Estimated by a model fitted to DFT

{"formula": "P63/mmc Mg(0001) on Pm-3m Cu3Au(111)", "xc": "ML-predicted r2SCAN+rVV10", "work per unit area to separate the interface into two free surfaces [J/m²]": 2.31}
{"formula": "Th(100)/YGe(111) interface", "xc": "ML-predicted r2SCAN+rVV10", "work per unit area to separate the interface into two free surfaces [J/m²]": 2.04}
{"formula": "MoSi2(101)/Sm(0001) interface", "xc": "ML-predicted r2SCAN+rVV10", "work per unit area to separate the interface into two free surfaces [J/m²]": 3.49}
{"formula": "PtCoO2(0001)/Al(100) interface", "xc": "ML-predicted r2SCAN+rVV10", "work per unit area to separate the interface into two free surfaces [J/m²]": 6.54}
{"formula": "Na(100)/CsAgO(110) interface", "xc": "ML-predicted r2SCAN+rVV10", "remark": "this method failed a lab check: work of separation", "work per unit area to separate the interface into two free surfaces [J/m²]": 0.48}
{"formula": "SrMoO4(001)/ZnSiAs2(100) interface", "xc": "ML-predicted r2SCAN+rVV10", "work per unit area to separate the interface into two free surfaces [J/m²]": 0.42}
{"formula": "Pt2Si(101)/CoGe(110) interface", "xc": "ML-predicted r2SCAN+rVV10", "work per unit area to separate the interface into two free surfaces [J/m²]": 2.86}
{"formula": "R-3c InBO3(10-14) on P4mm BaTiO3(100)", "xc": "ML-predicted r2SCAN+rVV10", "work per unit area to separate the interface into two free surfaces [J/m²]": 1.15}
{"formula": "NbIr(110)/AgCu2PS4(010) interface", "xc": "ML-predicted r2SCAN+rVV10", "remark": "this method failed a lab check: work of separation", "work per unit area to separate the interface into two free surfaces [J/m²]": 2.5}
{"formula": "Zn(0001) coating on rutile-type GeO2(110)", "xc": "ML-predicted r2SCAN+rVV10", "remark": "this method failed a lab check: a work of adhesion's change between two substrates", "reversible work per unit area to separate the interface into two free surfaces [J/m²]": 0.83}
{"formula": "Pbcn Mo2C(010) on P42/mcm AgTaF6(001)", "xc": "ML-predicted r2SCAN+rVV10", "remark": "this method failed a lab check: work of separation", "work per unit area to separate the interface into two free surfaces [J/m²]": 1.61}
{"formula": "PdSi(011)/Cr2AlC(0001) interface", "xc": "ML-predicted r2SCAN+rVV10", "work per unit area to separate the interface into two free surfaces [J/m²]": 3.62}
{"formula": "Nb2GaC(0001)/HgIn(11-20) interface", "xc": "ML-predicted r2SCAN+rVV10", "work per unit area to separate the interface into two free surfaces [J/m²]": 2.91}
{"formula": "tetragonal PbTiO3(210)/BaZnF4(010) interface", "xc": "ML-predicted r2SCAN+rVV10", "work per unit area to separate the interface into two free surfaces [J/m²]": 0.9}
{"formula": "Cr3C2(001)/CaO(100) interface", "xc": "ML-predicted r2SCAN+rVV10", "remark": "this method failed a lab check: work of separation", "work per unit area to separate the interface into two free surfaces [J/m²]": 1.19}
{"formula": "P42/mnm RuO2(100) on Pnma NiGe(101)", "xc": "ML-predicted r2SCAN+rVV10", "work per unit area to separate the interface into two free surfaces [J/m²]": 2.19}